Estimates, from a fitted model

Columns: ML-estimated volume per atom [Å³]; ML-estimated compression modulus [gigapascals]; ML-estimated energy of formation [eV/atom]; ML-estimated Debye temperature [K]
AlGeP₃, 18.5 80 -0.34 450
Ba₂InGeN, 29 44 -0.66 210
Ce2VZnF2, 18.6 76 -2.0 270
ScSb₄S₈, 24 33 -0.63 240
Cs2LiLaB1.3Yb0.7O6, 16.0 66 -2.9 300
OsH₅C₂S₃, 13.6 13 -0.09 210
SiLi₄O₄, 9.2 90 -2.7 760
Gd₂B₅Ru₃, 12.5 190 -0.61 430
EuRh, 22 73 -0.53 180
Li₈In₁₀Zn, 20 40 -0.27 240
Zr₂Pd₅Au₅, 16.5 170 -0.55 230
SrCa₂MoP₄, 24 53 -1.0 320
Eu₂MgSi₂S₆O, 22 51 -1.9 300
NbScF₆, 16.8 54 -3.6 360
AsBiF₈ (P2₁/m), 14.8 24 -2.3 210
P₄H₄Se₆NBr, 20 15 -0.15 180
BaYAgS₃ (Cmcm), 24 55 -1.9 260
TiCa2Si3, 21 69 -0.59 450
Sr4CuH6S2O14, 11.3 57 -2.0 390
LaGdV₂O₈, 14.1 110 -3.2 370
Ti6InH2S4Br4N2, 18.4 38 -1.4 260
CsAsP₂Se₆, 29 16 -0.44 150
Pr4In20.87Ge0.13Pd10, 21 90 -0.62 240
Rb2La2MoSe6, 31 26 -1.6 160
CrRh₂S₄, 16.1 110 -0.66 350
Ag₁₀H₂CS₄O₂F₃, 16.1 44 -0.58 150
BaLiAg₃P₂O₈, 13.6 73 -2.1 300
K₂SClF₅, 18.5 16 -2.1 210
K4Ge3Mn6O17, 13.3 80 -2.1 430
Sb₂PbI₈, 42 12 -0.34 110
Ca₂CrSbO₆, 11.4 170 -2.6 580
Sr₂GeTe₄, 34 27 -1.1 160